ML-r²SCAN predicts that Ti6RuSb2 (R-3m) has a largest sphere-integrated spin magnetisation of 0.52 μ_B.

ML-r2SCAN+rVV10 gives SbLaO3 (Cc) a constant-volume specific heat capacity at 298 K of 0.335 J g⁻¹ K⁻¹.

ML-r²SCAN predicts that HfTi2InC (P4/mmm) has a wavelength of the reflectance dip of 665 nm.

ML-r2SCAN+rVV10 gives Ag6VNbTe8 (P-4m2) an inverse volume compressibility of 23 GPa.

ML-r2SCAN+rVV10 gives copper(001)/yttrium fluoride (010) (β-YF3 type) (remark: this method failed a lab check) a min(W_sep, 2γ_metal) of 0.433 J/m2.

ML-r²SCAN predicts that NiAuMg2 (I4/mmm) has an interband ε_2 at 2 eV of 16.8.

ML-r2SCAN + SOC predicts that K3Mg(SO3)(AsO4) (Pmmn) has a spin-splitting strength α in the conduction band of 0.0000 eV Å.

ML-r2SCAN+U predicts that Ni3Fe2HfI9 (P6_3mc) has a universal anisotropy index (5G_V/G_R + K_V/K_R − 6) of 0.33.

ML-r²SCAN predicts that CaNiAl9 (P6_3/mmc) has a longitudinal sound velocity of 6.72 km s⁻¹.

ML-r²SCAN gives Zn8SiPbS12 (Pmc2_1) a predicted volume deformation potential of the minimum direct band gap of -1.95 eV.

ML-r²SCAN gives Pt3AlAu2 (P-3m1) a bandwidth of hyperbolic dispersion of 0.000 eV.

ML-r²SCAN predicts that Sr2Ru6SiP (R-3m) has a ρλ product along the least favorable axis of 47.3 ×10⁻¹⁶ Ω m².

ML-r2SCAN+rVV10 gives SnGeSe2 (Pm) (at 300 K) a volumetric heat capacity at constant volume of 1.58 MJ/(m³ K).

ML-r2SCAN + SOC predicts that YNbO4 (P4/nbm) has a valence-band spin-splitting coefficient α of 0.0000 eV Å.

ML-r²SCAN predicts that YCr3CuSi6Ni2 (P-3) has an average acoustic velocity of 4.49 km s⁻¹.

ML-r²SCAN predicts that PdS2 (Pnma) has a N(E_F) of 0.196 per eV per atom.